# Learned estimates of DFT results for real and hypothetical materials (not calculations)

Crystal & Space group & System & Functional & Remark & Result \\
\hline
($\bar{2}$12)-oriented C$_{8}$H$_{5}$BF$_{3}$IO$_{4}$ surface & P$\bar{1}$, #2 & - & ML-r2SCAN+rVV10 & - & surface formation energy 0.14 J m-2 \\
(110)-oriented Zn$_{4}$Cu$_{3}$Y$_{3}$ surface & I$\bar{4}$3d, #220 & from the bulk band edges & ML-r2SCAN & - & valence band maximum below the vacuum level 4.13 eV \\
(02$\bar{2}$1)-oriented Pd$_{8}$Cu$_{8}$TaZr$_{7}$ surface & P$\bar{3}$, #147 & - & ML-r2SCAN & - & E$_{ad}$ of O using r²SCAN -2.68 eV \\
amorphous Ta0.9Ga0.1N2.4 on GaN & - & - & ML-r2SCAN with hybrid band edges & a learned potential made the glass; this method failed a lab check & conduction band offset (Ta$_{0.9}$Ga$_{0.1}$N$_{2.4}$ minus GaN) 0.31 eV \\
(001)-oriented ScSe$_{2}$ surface & P2$_{1}$/c, #14 & from the bulk band edges & ML-r2SCAN & - & valence band maximum below the vacuum level 5.03 eV \\
KCa3Mn2Cu2Po6I8 & P-421m & - & ML-r2SCAN+U+rVV10 & - & effective mass (holes) 1.00 m_e \\
AgLiCdO2 & P3m1 & - & ML-r2SCAN & - & shear modulus 24.1 GPa \\
SnAu$_{2}$Ag$_{3}$ & R32, #155 & - & ML-r2SCAN, from the Fermi surface & - & mean plasma energy ħω_p 6.50 eV \\